# Learned estimates of DFT results for materials that may not exist

Ti$_{5}$CO$_{2}$N$_{2}$ (space group R$\bar{3}$m, #166) / ML-r2SCAN / formation energy per atom -2.12 eV atom⁻¹
junction between silver tantalate and potassium tantalate on KTa$_{0.25}$Sb$_{0.75}$O$_{3}$(001) / an ML model of a dielectric-dependent hybrid with spin–orbit coupling (remark: this method failed a lab check) / valence-band edge of the first layer above that of the second layer 0.68 eV
Rb$_{8}$Nb$_{4}$Si$_{16}$Te$_{23}$O$_{23}$ (space group P$\bar{1}$, #2), at 300 K / ML-r2SCAN / isotopically pure lattice thermal conductivity 0.59 W m-1 K-1
SrYIn5Au4 (space group Immm) / ML-r2SCAN / modulus of elasticity in shear 27.1 GPa
Li2CaGeO4 (space group I-42m), Al on Ge's site / an ML model of the study of a defect (r2SCAN, against HSE06's band edges) (remark: further charges may be stable) / defect formation enthalpy at mid-gap E$_{F}$ under the growth conditions most favourable to the defect -0.07 eV
amorphous B70H30 at 2.090 g/cm³ / ML-r2SCAN (remark: a learned potential made the glass) / dielectric constant κ (static) 11.5
GaSeI (space group R3m) / ML-r2SCAN+D4 / formation energy per atom -0.59 eV atom⁻¹
amorphous Hf0.9Nb0.1O2.05 on GaN / ML-r2SCAN with hybrid band edges (remark: a learned potential made the glass; this method failed a lab check) / electron barrier height 1.50 eV
PrHoSe$_{3}$ (space group Cmcm, #63) / ML-HSE06 (remark: 4f levels left out) / estimated energy band gap 0.95 eV
LiRuF$_{5}$ (space group C2/c, #15) / ML-r2SCAN / valence-band hole effective mass 10.3 mₑ
crystalline Ta$_{3}$CoN$_{4}$/a-Al$_{2}$O$_{3}$ interface / ML-r2SCAN (remark: a learned potential made the glass; this method failed a lab check) / effective metal work function 4.91 eV
RbZr$_{3}$Se$_{2}$ (space group P4/mmm, #123) / ML-r2SCAN / bulk modulus K 53 GPa
CsMg$_{4}$P$_{3}$ (space group P4/mmm, #123), interstitial phosphorus / ML-HSE06 (remark: further charges may be stable) / (0/-) defect level above the top of the valence band 1.32 eV
palladium(111) bonded to rock salt-type strontium oxide (110) / ML-r2SCAN+rVV10 (remark: this method failed a lab check) / work of separation W$_{sep}$ 1.55 J m-2
BaLiSF (space group P4/nmm, #129), (101)-oriented surface, from the bulk band edges / ML-HSE06 / IP 5.19 eV
Mg$_{2}$SbN$_{3}$ (space group C2/m, #12), (131)-oriented surface / ML-r2SCAN / IP 4.71 eV
Ca0.5Pb0.5TiO3/La0.5Bi0.5AlO3 on LSAT(001) / an ML model of a dielectric-dependent hybrid with spin–orbit coupling (remark: this method failed a lab check) / conduction-band edge of the second layer above that of the first layer 0.73 eV
Ta2Pb3Se8 (space group Pbam), Ta on Pb's site / ML-HSE06 (remark: further charges may be stable) / (+/0) defect level above the top of the valence band 0.97 eV
junction between GaAsSb (Sb fraction 0.0625) and AlGaAs (Al fraction 0.6875) on AlAs(001) / ML-HSE06 with spin–orbit coupling (remark: this method failed a lab check) / conduction-band edge of the second layer above that of the first layer 0.33 eV
InAsO$_{4}$ (space group Cmcm, #63) / ML-r2SCAN / formation energy per atom -1.58 eV atom⁻¹
LiSr$_{2}$Ge$_{7}$ (space group C222, #21), (001)-oriented surface / ML-r2SCAN / electron work function 3.54 eV
PGa$_{3}$ (space group P4$_{2}$/mnm, #136), (111)-oriented surface, from the bulk band edges / ML-r2SCAN / IP 4.64 eV
Sr$_{4}$Pd$_{5}$Zn$_{3}$ (space group P$\bar{6}$m2, #187) / ML-r2SCAN / formation energy per atom -0.59 eV atom⁻¹
Sr$_{3}$(BH$_{4}$)$_{3}$(BO$_{3}$) (space group Cmc2$_{1}$, #36), migration of the strontium vacancy, ion charge: 2, path: the easiest / ML-r2SCAN on a learned potential's paths / migration energy 1.48 eV